Neural-network predictions for possibly hypothetical materials (not simulated directly)

formula; symmetry; method; high-frequency dielectric constant
Si2OSe3; Cm; ML-r²SCAN and r²SCAN+rVV10; 4.07
Rb2KRhF6; Fm-3m; ML-DFT-r2SCAN; 2.27
Ca3(BO3)As; P63/mmc; ML-DFT-HSE06; 4.55
Ra3LiV3Ag2O12; P-1; ML-DFT-HSE06; 3.62
SrSc2Se4; Cmcm; ML-r²SCAN and r²SCAN+rVV10; 7.60
Ba2ScInSe5; Cmc21; ML-r²SCAN and r²SCAN+rVV10; 6.42
SrMg30CoO32; P4/mmm; ML-HSE06, on the structure from r²SCAN+U; 3.03
Ca6HfS8; Fm-3m; ML-DFT-HSE06; 4.53